Estimates from a network trained on simulations:

Cu₆Si₂Sn₄GeAs₂ (Pm)
functional: ML-HSE06
estimated band gap: 0.0 eV